Calculated results with some random noise added

Within approximate HSE06, magnesium at a silicon site paired with magnesium substituting for silicon in beta-Si3N4 (remark: the host may rearrange around Mg_Si–Mg_Si(0)) is found to have a binding energy, neutral complex from neutral partners of 1.91 eV.

Mg on In's site next to Mg on In's site in bixbyite In2O3 was studied in approximate HSE06 (remark: the host may rearrange around Mg_In–Mg_In(+1); the host may rearrange around Mg_In(+1)), where its binding energy (positive if they attract) (Fermi level at the host's own trapped hole's level) equals 1.25 eV.

Within approximate HSE06, substitutional Be on the B site in the first coordination shell of one Be atom in place of a host B atom in bulk hexagonal BN is found to have a binding energy when E_F lies at the valence band's top of 0.63 eV.

Within approximate HSE06, a lanthanum atom occupying a hafnium site paired with lanthanum on the hafnium site in hafnon, HfSiO4 is found to have a pair binding energy for a Fermi level at the conduction band's bottom of -0.21 eV.